ML-r2SCAN meta-GGA predicts that Zr2Nb3Zn (R3m) has a ħω_p of 3.8 eV. ML-r2SCAN meta-GGA predicts that TlNb6S8 (P-3) has a bulk modulus B of 103 GPa. ML-r2SCAN+rVV10 with HSE06 band edges gives the cubic LiCl(100)/hexagonal BeO(0001)A heterojunction a band offset VBM(LiCl) − VBM(BeO) of 0.6 eV. ML-r2SCAN with hybrid band edges gives a B<sub>0.6</sub>Si<sub>0.4</sub>O<sub>1.46</sub>N<sub>0.16</sub> gate dielectric on Si (remark: a learned potential made the glass; this method failed a lab check) an electron barrier height of 3.3 eV. ML-r2SCAN+rVV10 gives KYMgSeS<sub>2</sub> (P-1, triclinic) a shear modulus of elasticity of 20 GPa. ML-r2SCAN meta-GGA gives the (0 0 1) facet of ZnIn<sub>2</sub>GeP<sub>4</sub> (I-42m, tetragonal) a surface energy per unit area of 1.0 J m-2. ML-r2SCAN meta-GGA gives MoSiP2S (Aea2) a hole effective mass m<sub>h</sub>* of 0.7 m0. ML-r2SCAN meta-GGA gives La<sub>6</sub>YMg<sub>3</sub>Ga<sub>7</sub>Ag<sub>5</sub> (P4mm, tetragonal) a shear modulus of elasticity of 29 GPa.